## Ca2B3H (P4/nmm, #129)
ML-r²SCAN results
predicted band gap: 0.00 eV